Properties predicted by machine learning.

With ML-r2SCAN, we obtain for La4IrO7 (C2/m) a vibrational free energy F_vib at T = 600 K of -96 meV atom⁻¹.

Calculations on ordered Ga0.875Al0.125Sb (F-43m) with ML-r2SCAN yield a vibrational free energy F_vib at T = 600 K of -179 meV atom⁻¹.

Calculations on Bi3AlO6 (Cmc21) with ML-r2SCAN+U yield a vibrational free energy F_vib at T = 600 K of -94 meV atom⁻¹.

With ML-r2SCAN, we obtain for Hf2ScN (P63/mmc) a vibrational free energy F_vib at T = 600 K of -119 meV atom⁻¹.

Calculations on CaSrMn2O6 (P63/mmc) with ML-r2SCAN+U yield a vibrational free energy F_vib at T = 600 K of -43 meV atom⁻¹.

With ML-r2SCAN+rVV10, we obtain for Cs2MnSiTe4 (Fddd) a vibrational free energy F_vib at T = 600 K of -251 meV atom⁻¹.

With ML-r2SCAN, we obtain for Hf5Al2N3 (Im-3) a vibrational free energy F_vib at T = 600 K of -91 meV atom⁻¹.

Calculations on TaNbRuSi (F-43m) with ML-r2SCAN yield a vibrational free energy F_vib at T = 600 K of -130 meV atom⁻¹.

With ML-r2SCAN, we obtain for Cd4Se3S (Pm-3m) a vibrational free energy F_vib at T = 600 K of -224 meV atom⁻¹.

With ML-r2SCAN, we obtain for Ti2Co3Ge (P-3m1) a vibrational free energy F_vib at T = 600 K of -110 meV atom⁻¹.

With ML-r2SCAN, we obtain for CaTaF7 (P21/m) a vibrational free energy F_vib at T = 600 K of -80 meV atom⁻¹.

Calculations on Zn2P2S6 (R-3) with ML-r2SCAN+rVV10 yield a vibrational free energy F_vib at T = 600 K of -109 meV atom⁻¹.

Calculations on NaVOF3 (Pbam) with ML-r2SCAN+U yield a vibrational free energy F_vib at T = 600 K of -74 meV atom⁻¹.

Calculations on Ti7Fe6Si5B (I-4m2) with ML-r2SCAN yield a vibrational free energy F_vib at T = 600 K of -66 meV atom⁻¹.

Calculations on Ti2SnSe3S3 (P21) with ML-r2SCAN+rVV10 yield a vibrational free energy F_vib at T = 600 K of -141 meV atom⁻¹.

Calculations on Ba2V3Ni4As3P2O23 (C2/c) with ML-r2SCAN+U yield a vibrational free energy F_vib at T = 600 K of -30 meV atom⁻¹.

Calculations on MgCd2O3 (Cc) with ML-r2SCAN yield a vibrational free energy F_vib at T = 600 K of -83 meV atom⁻¹.

Calculations on Y4SnSe4 (C2/m) with ML-r2SCAN+rVV10 yield a vibrational free energy F_vib at T = 600 K of -186 meV atom⁻¹.

Calculations on BaLi4Si2HgS8 (P-1) with ML-r2SCAN yield a vibrational free energy F_vib at T = 600 K of -113 meV atom⁻¹.

With ML-r2SCAN+rVV10, we obtain for ZnSO3 (P-43m) a vibrational free energy F_vib at T = 600 K of -44 meV atom⁻¹.

With ML-r2SCAN, we obtain for Mg2Cd6Sn3PbO16 (P63/mmc) a vibrational free energy F_vib at T = 600 K of -72 meV atom⁻¹.

Calculations on C2CuSnO6 (P21/m) with ML-r2SCAN yield a vibrational free energy F_vib at T = 600 K of -10 meV atom⁻¹.

Calculations on MgZnSeS (R3m) with ML-r2SCAN yield a vibrational free energy F_vib at T = 600 K of -135 meV atom⁻¹.

Calculations on Mn3FeO8 (P63mc) with ML-r2SCAN+U yield a vibrational free energy F_vib at T = 600 K of -5 meV atom⁻¹.

With ML-r2SCAN, we obtain for TaSN (C2/m) a vibrational free energy F_vib at T = 600 K of -73 meV atom⁻¹.

Calculations on Sr2YbPtO6 (P21/c) with ML-r2SCAN yield a vibrational free energy F_vib at T = 600 K of -82 meV atom⁻¹.

With ML-r2SCAN, we obtain for BiCa2O4 (Fd-3m) a vibrational free energy F_vib at T = 600 K of -83 meV atom⁻¹.

With ML-r2SCAN, we obtain for TmCu2Si2 (I4/mmm) a vibrational free energy F_vib at T = 600 K of -125 meV atom⁻¹.

With ML-r2SCAN, we obtain for Y3RuO7 (C2221) a vibrational free energy F_vib at T = 600 K of -54 meV atom⁻¹.

Calculations on BaSr7Sn12Se28S4 (P21/m) with ML-r2SCAN+rVV10 yield a vibrational free energy F_vib at T = 600 K of -201 meV atom⁻¹.

With ML-r2SCAN, we obtain for Sr3MnGe9B3N12 (Cmcm) a vibrational free energy F_vib at T = 600 K of -46 meV atom⁻¹.

With ML-r2SCAN, we obtain for AuNaHgGeS4 (I-4) a vibrational free energy F_vib at T = 600 K of -180 meV atom⁻¹.